Estimates for ideal, clean interfaces

ML-r²SCAN+rVV10 gives Pnma Ni2Si(001) on Fd-3m Lu2Ti2O7(110) (remark: this method failed a lab check: work of separation) a work of separation of 1.66 J m⁻².
ML-r²SCAN+rVV10 gives Pnnm RuSb2(010)/P-4m2 HgCdTe2(112) [zincblende (110)] a work of separation of 0.63 J m⁻².
ML-r²SCAN+rVV10 gives P4/nmm TaMoN(001)/P6/mmm YGa2(10-11) a work of separation of 1.43 J m⁻².
ML-r²SCAN+rVV10 gives P-31m PbSb2O6(10-12) on Ibam Na3AgO2(001) a work of separation of 1.62 J m⁻².
ML-r²SCAN+rVV10 predicts that P-4m2 InGaAs2(112) [zincblende (110)]/Pnnm RuAs2(010) has a work of separation of 0.91 J m⁻².
ML-r²SCAN+rVV10 gives Fm-3m Pt(110)/Pm-3m ZrRu(110) a work of separation of 4.94 J m⁻².
ML-r²SCAN+rVV10 predicts that P63/mmc Hf(10-10)/F-43m LuNiSb(100) (remark: this method failed a lab check: work of separation) has a work of separation of 2.72 J m⁻².
ML-r²SCAN+rVV10 gives Fm-3m DyH2(110)/Cm AlGa3N4(010) [wurtzite (11-20)] (remark: this method failed a lab check: work of separation) a work of separation of 1.73 J m⁻².
ML-r²SCAN+rVV10 gives P4/nmm LaCuOSe(102)/Pm-3m CsPbBr3(100) a work of separation of 0.72 J m⁻².
ML-r²SCAN+rVV10 predicts that P6/mmm TaB2(10-12)/P-6m2 GaSe(0001) (remark: this method failed a lab check: work of separation) has a work of separation of 0.85 J m⁻².
ML-r²SCAN+rVV10 predicts that P63/mmc Pt2B(0001) on Pnma BaI2(001) (remark: this method failed a lab check: work of separation) has a work of separation of 0.99 J m⁻².
ML-r²SCAN+rVV10 gives Fm-3m Ir2P(111)/Cmcm AgCuS(001) (remark: this method failed a lab check: work of separation) a work of separation of 2.38 J m⁻².
ML-r²SCAN+rVV10 gives Pm-3m Sr3SnO(110)/P-6m2 WC(10-10) a work of separation of 1.62 J m⁻².
ML-r²SCAN+rVV10 predicts that P63mc MoN(10-11) on P6/mmm VB2(10-12) has a work of separation of 3.69 J m⁻².
ML-r²SCAN+rVV10 gives Pnma Ca3SiO(001) on R-3m CuRhO2(10-14) a work of separation of 3.54 J m⁻².
ML-r²SCAN+rVV10 predicts that P63/mmc Zr(10-11)/Pm-3m Ni3Si(110) has a work of separation of 4.69 J m⁻².